Crystal; Symmetry; Method; Result
Cd2LiNaBr6; R3, no. 146; ML-r2SCAN+rVV10; hole mass 2.85 m_e
VCuRb2O4; Cmmm, no. 65; ML-r2SCAN; hole mass 5.6 m_e
Cu3LaTe3; P21, no. 4; ML-r2SCAN+rVV10; hole mass 0.48 m_e
silicon tetrafluoride (SiF4); Fdd2, no. 43; ML-r2SCAN; hole mass 14.8 m_e
Sr2YO6H6; P21/c, no. 14; ML-r2SCAN+U; hole mass 7.1 m_e
NbCa2N3; C2/c, no. 15; ML-r2SCAN; hole mass 0.85 m_e
AgErTeS; P21/c, no. 14; ML-r2SCAN; hole mass 0.48 m_e
C5H4BrNO; Pna21, no. 33; ML-r2SCAN+rVV10; hole mass 5.6 m_e
thulium oxyselenide (Tm2O2Se); P-3m1, no. 164; ML-r2SCAN; hole mass 0.76 m_e
PaBaLiSe4; I4mm, no. 107; ML-r2SCAN+rVV10; hole mass 0.74 m_e
Tl5Li5IClO8; P-31c, no. 163; ML-r2SCAN+rVV10; hole mass 1.78 m_e
InNa7Cl8; P4/mmm, no. 123; ML-r2SCAN+rVV10; hole mass 0.88 m_e
Nb10Sr3Ra2O30; P1, no. 1; ML-r2SCAN; hole mass 4.2 m_e
AlB2N3; Fm-3m, no. 225; ML-r2SCAN; hole mass 0.75 m_e
TiCoTlS3; P21/m, no. 11; ML-r2SCAN; hole mass 3.7 m_e
Sr2InNbO6; P21/c; ML-r2SCAN; hole mass 3.6 m_e
Cr2Si7O17; P21, no. 4; ML-r2SCAN+U; hole mass 27.8 m_e
Al4NiCaO8; I4/mmm, no. 139; ML-r2SCAN+U; hole mass 2.83 m_e
P5H10C2N5O2; C2/c, no. 15; ML-r2SCAN+rVV10; hole mass 4.1 m_e
C8H4Cl16O2; P21/c, no. 14; ML-r2SCAN+rVV10; hole mass 8.7 m_e
NaLiCO3; P1; ML-r2SCAN; hole mass 8.0 m_e
PdCaBaO3; C2/m, no. 12; ML-r2SCAN; hole mass 2.27 m_e
GaMgGeN3; P21, no. 4; an ML model of a calculation of effective masses (r2SCAN on HSE06's structure, without spin-orbit coupling); mean hole mass 1.72 mₑ
PbB2O3F2; P31m; ML-r2SCAN; hole mass 2.14 m_e
Cs3Li2ZnAg5As4; R3m; ML-r2SCAN+rVV10; hole mass 0.51 m_e
TlIn3(LaO3)4; R-3c; ML-r2SCAN+rVV10, averaged at 300 K; mean hole mass 1.58 mₑ
CdCa2Sb2; P21/c, no. 14; ML-r2SCAN+rVV10; hole mass 0.38 m_e
HgH2F14Sb2; P4mm, no. 99; ML-r2SCAN+rVV10; hole mass 7.2 m_e
Ra3Nb4O13; C2/c; ML-r2SCAN; hole mass 10.4 m_e
Ag2ReBr4F2; C2/m; ML-r2SCAN+rVV10; hole mass 2.13 m_e
Cs3RbMg3Br10; I4/mmm; ML-r2SCAN+rVV10; hole mass 2.70 m_e
Pu2AcTl3S6; C2/m, no. 12; ML-r2SCAN+rVV10; hole mass 5.3 m_e